Values estimated by a neural network for possibly hypothetical materials (not calculations).

formula & symmetry & functional & remark & result \\
\hline
amorphous B31Si28Mg23K18 oxide & - & ML-r2SCAN+rVV10 & a learned potential made the glass & mean number of nearest neighbours around a cation 4.48 \\
La$_{37}$Ga$_{3}$Cu$_{18}$Au$_{9}$ & I4mm & ML-r²SCAN & - & maximum Drude plasma frequency 1.93 eV \\